film of Mg(0001) on wolframite-type ZnWO4(010); ML-r2SCAN+rVV10 (remark: this method failed a lab check); work of separation: 1.01 J/m²
AsMn3O4 (P-43m, #215); ML-hybrid DFT (HSE06); electronic permittivity: 4.39